Estimates, from a fitted model

Each compound, then its ML-estimated electrical resistivity [μΩ cm]
In7LuPt3 = 31.6
La2SbS2 [P4/mbm] = 113
LiP2Os2 = 97
CrAs0.8Sb0.2 = 169
SiAg = 23.9
PrPdP = 106
PdIrO2 = 11.3
N(FeB)2 = 118